According to ML-r²SCAN, triclinic Sn3PtO8 [P-1] has a high-frequency dielectric constant ε∞ (r2SCAN) of 5.12.
At the ML-r²SCAN level, cubic Co3Zn [Fm-3m] shows a K0 of 181 GPa.
At the ML-r²SCAN level, monoclinic Cs2Zr(AsSe4)2 [P21/c] shows an electron band mass of 1.18 mₑ.
According to ML-r2SCAN+rVV10, hexagonal Ti2Ta3Nb4WS16 [P-6m2] has a plasma frequency of 1.25 eV.
According to ML-r2SCAN with HSE06 band edges, Tb(Sr) in triclinic Sr4Hf3SnO12 [P-1] (in the growth that favours it most) (remark: further charges may be stable) has a formation energy with the Fermi level at midgap of 0.26 eV.
According to ML-r2SCAN+U, the (001) surface of MgAl4V3B4O16 [Pm] (from the bulk band edges) has an ionization potential (IP) of 4.18 eV.
According to ML-r2SCAN+U, monoclinic Ba2NpMoO6 [P21/c] has an effective mass of a hole (m*h) of 2.92 mₑ.
According to ML-HSE, orthorhombic Mn8Nb5Sn2W5 [Amm2] has a predicted VBM–CBM gap of 0.00 eV.